- InPO4 (I41/amd, No. 141): ML-DFT (r2SCAN) (remark: without LO-TO splitting) highest Γ-point phonon frequency 1113 cm⁻¹
- Na3AlF6 (Imm2, No. 44): ML-DFT (r2SCAN) (remark: without LO-TO splitting) highest Γ-point phonon frequency 649 cm⁻¹